Estimates, from a fitted model

Columns: ML-estimated out-of-plane lattice constant [Å]; ML-estimated thermal conductivity λ [W/m·K]
V2PbC (P63/mmc) 13.15, 20.3
Cr0.1Sb1.9Se3 (R-3m) 28.08, 0.80
Co1.7Ni0.3Ge (P63/mmc) 6.00, 8.1
SrCoTeF (P4/nmm) 11.22, 2.08
CuNi4 (P6_3/mmc) 5.73, 120
K6Ho43Sb4 (P63/mcm) 8.04, 2.84
MnSrS2O8 (P4_32_12) 12.33, 1.73
Gd0.76Sm0.24Pd2Si2 (I4/mmm) 10.08, 22.3
K2ZnGaF7 (P3121) 8.13, 2.23
O9Ru3S (P-3) 6.54, 5.2
Y2Zr3Mo9O36 (R-3c) 11.17, 2.28
NdP2 (P6/mmm) 6.91, 2.43
LuSn2B2 (P4/mbm) 7.53, 26.6
CeYCo4B4 (P4/mmm) 9.07, 30.9
CeInCl (P-62m) 8.08, 3.46
Ba5Zr4O13 (I4/mmm) 16.16, 3.43